Task: estimate the ML-r²SCAN+rVV10 result for Cd2Te3 (C2/c) (remark: without LO-TO splitting).
Answer: maximum zone-center phonon frequency (no LO-TO splitting) 169 1/cm

Task: estimate the ML-r²SCAN result for La<sub>9</sub>O<sub>9</sub>(O<sub>3</sub>)(O<sub>2</sub>)<sub>4</sub> (C2/m) (remark: without LO-TO splitting).
Answer: maximum zone-center phonon frequency (no LO-TO splitting) 1190 1/cm

Task: estimate the ML-r²SCAN+rVV10 result for C<sub>10</sub>H<sub>8</sub>N<sub>8</sub>Pt (C2/c) (remark: without LO-TO splitting).
Answer: maximum zone-center phonon frequency (no LO-TO splitting) 3338 1/cm

Task: estimate the ML-r²SCAN+rVV10 result for Na<sub>2</sub>PdCl<sub>4</sub> (P4/mmm) (remark: without LO-TO splitting).
Answer: maximum zone-center phonon frequency (no LO-TO splitting) 327 1/cm

Task: estimate the ML-r²SCANh result for SrZrSeTe<sub>2</sub> (Pnma) (remark: without LO-TO splitting).
Answer: maximum zone-center phonon frequency (no LO-TO splitting) 237 1/cm

Q: What does ML-r²SCAN give for CaInO(BO<sub>3</sub>) (Pnma) (remark: without LO-TO splitting)?
A: The maximum zone-center phonon frequency (no LO-TO splitting) is 1358 1/cm.

Q: What does ML-HSE06+D3 give for K<sub>2</sub>Zn<sub>2</sub>Po<sub>2</sub>Te (C2/c) (remark: without LO-TO splitting)?
A: The maximum zone-center phonon frequency (no LO-TO splitting) is 202 1/cm.

Task: estimate the ML-r²SCAN+U result for Ag<sub>2</sub>ZnNiF<sub>6</sub> (P-1) (remark: without LO-TO splitting).
Answer: maximum zone-center phonon frequency (no LO-TO splitting) 497 1/cm

Q: What does ML-r²SCAN give for MgO<sub>2</sub>C<sub>2</sub> (Pnnm) (remark: without LO-TO splitting)?
A: The maximum zone-center phonon frequency (no LO-TO splitting) is 1873 1/cm.

Task: estimate the ML-r²SCAN+U result for ZrMn7V3O21 (Pnnm) (remark: without LO-TO splitting).
Answer: maximum zone-center phonon frequency (no LO-TO splitting) 910 1/cm

Q: What does ML-r²SCAN+rVV10 give for MgAg2F12 (I41/a) (remark: without LO-TO splitting)?
A: The maximum zone-center phonon frequency (no LO-TO splitting) is 671 1/cm.

Task: estimate the ML-r²SCAN+rVV10 result for CuInSi<sub>2</sub>As<sub>4</sub> (I-4) (remark: without LO-TO splitting).
Answer: maximum zone-center phonon frequency (no LO-TO splitting) 406 1/cm

Q: What does ML-r²SCAN+U give for LiCoO₂ (P6₃/mmc) (remark: without LO-TO splitting)?
A: The maximum zone-center phonon frequency (no LO-TO splitting) is 668 1/cm.

Q: What does ML-HSE06 give for SnMo<sub>2</sub>O<sub>8</sub> (P2/m) (remark: without LO-TO splitting)?
A: The maximum zone-center phonon frequency (no LO-TO splitting) is 1001 1/cm.

Q: What does ML-r²SCAN+rVV10 give for CoSn6Te11 (R-3m) (remark: without LO-TO splitting)?
A: The maximum zone-center phonon frequency (no LO-TO splitting) is 190 1/cm.

Task: estimate the ML-r²SCAN result for ordered Ba<sub>0.5</sub>Sr<sub>0.5</sub>O (Pnma) (remark: without LO-TO splitting).
Answer: maximum zone-center phonon frequency (no LO-TO splitting) 443 1/cm

Q: What does ML-r²SCAN+U give for Al<sub>2</sub>VGa<sub>2</sub>BiO<sub>9</sub> (C2/c) (remark: without LO-TO splitting)?
A: The maximum zone-center phonon frequency (no LO-TO splitting) is 833 1/cm.

Task: estimate the ML-r²SCAN result for ScFe(CrO<sub>4</sub>)<sub>3</sub> (R3c) (remark: without LO-TO splitting).
Answer: maximum zone-center phonon frequency (no LO-TO splitting) 1053 1/cm

Task: estimate the ML-r²SCAN+rVV10 result for Sn<sub>4</sub>MoW<sub>6</sub>Se<sub>7</sub>S<sub>11</sub> (P3<sub>2</sub>21) (remark: without LO-TO splitting).
Answer: maximum zone-center phonon frequency (no LO-TO splitting) 415 1/cm

Task: estimate the ML-r²SCAN+U result for Mg<sub>2</sub>Mn<sub>3</sub>Ag<sub>2</sub>F<sub>13</sub> (Cm) (remark: without LO-TO splitting).
Answer: maximum zone-center phonon frequency (no LO-TO splitting) 532 1/cm

Q: What does ML-r²SCAN give for Hg<sub>2</sub>CdS<sub>3</sub> (Cmc2<sub>1</sub>) (remark: without LO-TO splitting)?
A: The maximum zone-center phonon frequency (no LO-TO splitting) is 292 1/cm.

Task: estimate the ML-PBE0 result for ErReO<sub>5</sub> (C222<sub>1</sub>) (remark: without LO-TO splitting).
Answer: maximum zone-center phonon frequency (no LO-TO splitting) 1038 1/cm

Q: What does ML-r²SCAN give for Ba<sub>2</sub>Ag<sub>2</sub>MoS<sub>6</sub>O<sub>4</sub> (P2<sub>1</sub>/c) (remark: without LO-TO splitting)?
A: The maximum zone-center phonon frequency (no LO-TO splitting) is 994 1/cm.

Task: estimate the ML-r²SCAN result for SrZnS<sub>2</sub> (P3m1) (remark: without LO-TO splitting).
Answer: maximum zone-center phonon frequency (no LO-TO splitting) 322 1/cm